# Properties predicted by machine learning (not simulated directly)

1. Zr2RuIn [P2/m]: ML-r2SCAN meta-GGA plasma frequency 3.36 eV
2. calcium palladium germanide CaPdGe3 [#15]: ML-r2SCAN meta-GGA plasma frequency 3.62 eV
3. intermetallic Hf4Ni2Sn5 [#10]: ML-r2SCAN meta-GGA plasma frequency 3.28 eV
4. Sc12InGa3Ge3 [Im-3]: ML-r2SCAN meta-GGA plasma frequency 1.19 eV
5. intermetallic CrSr2Al [#193]: ML-r2SCAN meta-GGA plasma frequency 2.31 eV
6. Pr2MgIr2 [Immm]: ML-r2SCAN meta-GGA plasma frequency 3.70 eV
7. intermetallic Y3Ga5 [#62]: ML-r2SCAN meta-GGA plasma frequency 2.32 eV
8. La3Cu5As5O6 [#14]: ML-r2SCAN meta-GGA plasma frequency 2.35 eV
9. Hf2Mn7 [C2/m]: ML-r2SCAN meta-GGA plasma frequency 1.37 eV
10. barium calcium gold germanide BaCaAu2Ge2 [#164]: ML-r2SCAN meta-GGA plasma frequency 3.86 eV
11. Zr3MnCu3Pt3 [C2/m]: ML-r2SCAN meta-GGA plasma frequency 2.78 eV
12. Sc2GaP4Au2 [#6]: ML-r²SCAN+rVV10 plasma frequency 3.08 eV
13. Ti4Nb3Sn [P4/mmm]: ML-r2SCAN meta-GGA plasma frequency 3.18 eV
14. Ti2SnSi [Amm2]: ML-r2SCAN meta-GGA plasma frequency 2.42 eV
15. AgBi4Pd3Au6 [Pm]: ML-r2SCAN meta-GGA plasma frequency 4.48 eV
16. Ti2WGa [P4/mmm]: ML-r2SCAN meta-GGA plasma frequency 4.04 eV